Values estimated by a neural network for materials that may not exist

- N in Al at 550 K: ML-r2SCAN meta-GGA ΔG_seg at grain boundaries -0.4 eV
- CdGa2SnAs4 in I-42m: ML-r2SCAN+rVV10 average LTC at 300 K excluding isotope scattering, from r2SCAN Boltzmann transport calculations 13 W m⁻¹ K⁻¹
- rhombohedral Ca3GeO5 in R3m, #160: ML-r2SCAN meta-GGA effective hole mass 3 m0
- orthorhombic SmTaB4 in Pbam, #55, vacancy-mediated boron self-diffusion, path: the easiest: ML-r2SCAN on a learned potential's paths migration energy barrier 2.3 eV